Within ML-r2SCAN, Rb3HoSi2O7 in Pc (at 300 K) is found to have a mode-heat-capacity-weighted average anharmonic linewidth as a percentage of frequency of 4.6.
EuZn2Sb2 in No. 164 was studied in ML-r2SCAN, where its transport spin polarization Pt equals 38 %.